crystal; space group; system; method; remark; result
ZnBMo₂O₈; R3, #146; -; ML-r2SCAN; -; electron effective mass 6.9 m_e
CaSn5Te6; C2/m; -; ML-HSE06; -; estimated bandgap energy 0.59 eV
Mg₁₆Al₁₂Sb(001) surface; Cm, #8; -; ML-r2SCAN; -; adsorption energy E_ads of O at the r2SCAN level -1.83 eV
Sc₂WNi₉; P6̄m2, #187; -; ML-r2SCAN; -; electrical resistivity at 300 K 30.5 μΩ-cm
amorphous In78Sn22 oxide; -; -; ML-r2SCAN; a learned potential made the glass; static dielectric constant 16.0
PtAu3Zn8; Pm-3m; (221) surface; an ML model of the study of adsorption in HSE06+D4 (starting from r2SCAN's structures); -; ΔE_ads(CO) at the HSE06-D4 level -0.95 eV
C₉H₉NNaO₇AsSe; P1̄, #2; -; ML-r2SCAN+rVV10; -; hole effective mass 8.5 m_e
Cs₂SrGeSe₄(101̄) surface; C2/c, #15; -; ML-r2SCAN+rVV10; -; E_surf 0.31 J/m2
Bi3TeSe6; P21/m; (101) surface; ML-r2SCAN; -; adsorption energy E_ads of H at the r2SCAN level 0.06 eV
Al₂Ga₃Sb₂As₃; F4̄3m, #216; As–Ga antisite pair, charge: 0; ML-r2SCAN+rVV10; -; E_f (close antisite pair) 2.41 eV
CaCrTi(PO4)3; R3c; -; ML-r2SCAN+U and HSE06; -; total (electronic + ionic) dielectric constant 10.4
amorphous Ta57V30Y13 oxide; -; -; ML-r2SCAN; a learned potential made the glass; form. energy -2.79 eV/atom
amorphous Zr₀.₃As₀.₁₂Te₀.₅₈; -; -; ML-r2SCAN+rVV10; a learned potential made the glass; density (d) 5.53 g/cm3
Ta2Ge3As2S11; Pbam; (201) surface, from the bulk band edges; ML-r2SCAN; -; ionisation energy 5.49 eV
Lu₂PdO₄; Cmce, #64; -; ML-r2SCAN; -; electron effective mass 0.90 m_e
beta-pyrochlore CsW₂O₆; -; -; ML-r2SCAN; without LO-TO splitting; top zone-centre optical mode 906 1/cm
Ge/In0.3125Ga0.6875As0.25P0.75 on GaAs(001); -; -; ML-HSE06+SOC; this method failed a lab check; VBO (first layer relative to the second layer) 0.83 eV
GaAlAt2; P-4m2; (100) surface; ML-r2SCAN; -; ionisation energy 4.88 eV
amorphous Si63C37 at 1.964 g/cm³; -; -; ML-r2SCAN+rVV10; a learned potential made the glass; tensile modulus 98 GPa
aluminium thiophosphate; P4̄2c, #112; Mg substituting for Al (MgAl); ML-DD-RSH-CAM; further charges may be stable; (-1/0) defect level above the top of the valence band 1.37 eV
Ba₄S₃Se(112̄0) surface; R3m, #160; -; ML-r2SCAN; -; ionisation energy 4.42 eV
amorphous Hf90Pb10 oxynitride with 79% N; -; -; ML-r2SCAN; a learned potential made the glass; static dielectric constant 26.5
SbVO4; Pbcn; Si on V's site; ML-r2SCAN with HSE06 band edges; further charges may be stable; (-1/0) defect level above the top of the valence band 0.86 eV
Sm₃CoAlS₇; P6₃, #173; -; ML-G0W0 with spin-orbit coupling; 4f levels left out; estimated bandgap energy 1.75 eV
Mg₂ZnSe₂S; Cmc2₁, #36; Li substituting for Zn (LiZn), at the defect's most favorable μ limit; ML-r2SCAN with HSE06 band edges; further charges may be stable; defect formation energy at mid-gap 0.10 eV
Ca5Sn2As6; Pbam; Se on As's site; ML-HSE06; further charges may be stable; (-1/0) defect level above the top of the valence band 0.78 eV
Au(111) on a Ta₃N₅(011) (pseudobrookite type) substrate; -; -; ML-r2SCAN+rVV10 with HSE06 band edges; -; electron injection barrier 0.28 eV
C9H10O3; P21; -; ML-HSE06; -; total (electronic + ionic) dielectric constant 3.74
Im-3m K(110) on F-43m GaAs(111)B; -; -; ML-r2SCAN+rVV10 with HSE06 band edges; this method failed a lab check; electron injection barrier 0.72 eV
Rb₂Co₂Cu₃As₂O₁₁(210) surface; C2, #5; -; ML-r2SCAN+U; -; E_surf 0.62 J/m2
Al₆CdGa₃Sb₁₁; P6̄, #174; -; ML-r2SCAN; -; B_0 49.9 GPa
PdCoO₂(0001) (R3̄m)/PbS(100) (Fm3̄m); -; -; ML-r2SCAN+rVV10; this method failed a lab check; work of separation (WoS) 2.68 J/m2